Predictions of a model fitted to DFT:

ML-r2SCAN+U gives CaNiP2S7 (P-1) (remark: without LO-TO splitting) a highest-frequency Γ mode without LO–TO splitting of 625 cm^-1.